Surrogate-model predictions

bixbyite Y2O3, nearest-neighbour pair of one Ge atom in place of a host Y atom and interstitial Be; surrogate HSE06 (remark: shallow levels aren't counted); ε(+1/-1) above the valence band maximum 4.33 eV
monoclinic ZrO2, C on Zr's site next to N on O's site; ML-predicted HSE06; binding energy (attraction positive) for C_Zr(0) + N_O(+5) → C_Zr–N_O(+5) 3.19 eV
diamond (C), complex of substitutional oxygen on the carbon sublattice and interstitial fluorine; estimated HSE06 (remark: shallow levels aren't counted); ε(+1/0) − E_V 1.85 eV
θ-Al2O3, O substituting for Al and F on the O sublattice on neighbouring sites; estimated HSE06; pair binding energy for a Fermi level at mid-gap 1.84 eV
diamond cubic Si [Fd-3m], bismuth at a silicon site next to tungsten replacing a silicon atom; estimated HSE06; binding energy (positive if they attract) (Bi_Si(+1) + W_Si(0) → Bi_Si–W_Si(+1)) 0.48 eV
hexagonal La2O3 [P-3m1], nearest-neighbor pair of a N_i interstitial and a Mn_La substitution; ML-HSE06; energy gain upon Mn_La(0) + N_i(+1) → Mn_La–N_i(+1) 1.11 eV
SiC [F-43m], mobile interstitial W in charge state 0, 3C; ML-HSE06; migration barrier 2.34 eV
Cu2O [Pn-3m], interstitial La in the +3 charge state, cuprite; estimated r2SCAN; energy barrier for diffusion (excluding formation) 0.83 eV